VMg₂Zr₃ in P4/mmm / ML-DFT (r2SCAN) / estimated band gap Eg: 0.00 eV